Compound	Space group	Case	Functional	Remark	Result
Ti2SnP2C2S8O6	P-1, triclinic	T/K = 300	ML-r²SCAN	-	κ_lat without phonon-isotope scattering 0.89 W/(m K)
Al(Pd) alloy at 550 K	-	-	ML-r²SCAN	-	Gibbs free energy of grain boundary segregation -0.38 eV
NiZn7O8	P21/m, monoclinic	-	ML-HSEsol	-	estimated bandgap energy 2.34 eV
CaSnTeSe	P4/mmm	neutral Te vacancy, Te-rich	ML-r2SCAN+rVV10	-	E_f 2.53 eV
RhPtInSb	Pmma, orthorhombic	-	ML-r²SCAN	-	mean linear CTE at 300 K 11.3 ppm/°C
melt-quenched amorphous Sn0.81In0.19O1.91	-	-	ML-r2SCAN+rVV10	a learned potential made the glass	formation energy -1.74 eV atom⁻¹
interface of GaAsSb (25% Sb) with InGaP (62.5% In), strained to GaAs (001)	-	-	ML-HSE06 + SOC	this method failed a lab check	valence band lineup (GaAs0.75Sb0.25 measured from In0.625Ga0.375P) 0.80 eV
Ba3Al3InSb2Pd6	I4mm, tetragonal	-	ML-r²SCAN	-	E_form -0.83 eV atom⁻¹